{"compound": "Na3WO3(PO4)", "space_group": "No. 12", "system": "absolute temperature 300 K", "method": "ML-DFT-r2SCAN", "isotopically pure lattice thermal conductivity [W/(m K)]": 1.12}
{"compound": "Ag", "space_group": "Fm-3m", "system": "dilute Ge solute", "method": "ML-DFT-r2SCAN", "heat of solution from its element [eV]": 0.46}
{"compound": "Co3Si4Ge2PdPt2", "space_group": "Pmc21", "method": "ML-DFT-r2SCAN", "formation energy [eV/atom]": -0.43}
{"compound": "Ca2ZrNi4B4", "space_group": "No. 69", "method": "ML-DFT-r2SCAN", "plasma frequency [eV]": 3.00}
{"compound": "Th5CdGe4", "space_group": "R3m", "system": "(11-20) surface", "method": "ML-DFT-r2SCAN", "adsorption energy of S by r2SCAN [eV]": -3.26}
{"compound": "SnW2O5", "space_group": "P21/c", "method": "ML-r2SCAN+rVV10", "formation energy [eV/atom]": -1.98}
{"compound": "a-HfO2 with a Co3Ag metal gate", "method": "ML-DFT-r2SCAN", "remark": "a learned potential made the glass; this method failed a lab check", "effective work function [eV]": 4.06}
{"compound": "BeAgPSO3", "space_group": "No. 146", "method": "ML-DFT-r2SCAN", "hole mass [m_e]": 3.6}
{"compound": "LiScPbO4", "space_group": "No. 74", "method": "ML-DFT-r2SCAN", "mean lattice thermal conductivity with one isotope of each element at 300 K by the Boltzmann equation in r2SCAN [W/(m K)]": 7.1}
{"compound": "Ba6Mg5Al2Si11O36", "space_group": "No. 1", "method": "ML-DFT-r2SCAN", "formation energy [eV/atom]": -3.20}
{"compound": "LaAg3Al4O12", "space_group": "Im-3", "method": "ML-DFT-r2SCAN", "shear modulus [GPa]": 131}
{"compound": "Ga8Sn4Ru9Pt3", "space_group": "P-3m1", "method": "ML-DFT-HSE06", "predicted band gap [eV]": 0.00}
{"compound": "AgAlS2", "space_group": "No. 122", "system": "silicon replacing aluminum", "method": "ML-DFT-HSE06", "remark": "further charges may be stable", "transition level above valence band (+1/0) [eV]": 2.90}
{"compound": "GdOF", "space_group": "No. 129", "system": "missing gadolinium atom", "method": "ML-DFT-HSE06", "remark": "further charges may be stable", "transition level above valence band (+1/0) [eV]": 1.23}
{"compound": "Y2Al4O9", "space_group": "No. 55", "method": "ML-DFT-r2SCAN", "electronic permittivity by r2SCAN": 3.34}
{"compound": "YZn2", "space_group": "Fd-3m", "system": "(310) surface", "method": "ML-RPBE", "adsorption energy of H by RPBE [eV]": -0.51}
{"compound": "LaScxIn1−xO3 (x = 0.5)/LaScO3 (substrate: Ba0.5Ca0.5HfO3(001))", "method": "an ML model of a dielectric-dependent hybrid + SOC", "remark": "this method failed a lab check", "electron barrier from the first layer into the second [eV]": -0.24}
{"compound": "RuAl (110)/Ti-terminated CaTiO3 (010) interface", "method": "ML-r2SCAN+rVV10 with HSE06 band edges", "electron barrier [eV]": 0.48}
{"compound": "TlLaW2O8", "space_group": "No. 82", "method": "ML-r2SCAN+rVV10", "bulk modulus [GPa]": 78}
{"compound": "In0.75Al0.25As/In0.125Ga0.875As0.0625Sb0.9375 on In0.75Al0.25As(110)", "method": "ML-HSE06 + SOC", "remark": "this method failed a lab check", "electron barrier from the first layer into the second [eV]": 0.54}
{"compound": "PrVO4", "space_group": "No. 63", "system": "(011) slab", "method": "ML-r2SCAN+U", "remark": "4f levels left out", "ionization potential [eV]": 7.17}
{"compound": "FeLa2Te4", "space_group": "No. 227", "system": "(100) slab", "method": "ML-BEEF-vdW, on RPBE's structures", "adsorption energy of C by BEEF-vdW [eV]": 4.16}
{"compound": "C34H44", "space_group": "P1", "method": "ML-r2SCAN+rVV10", "hole mass [m_e]": 7.6}
{"compound": "Zr6FeAl2 contact to β-Ga2O3 (100)", "method": "ML-DFT-r2SCAN", "interface energy [J/m²]": -3.32}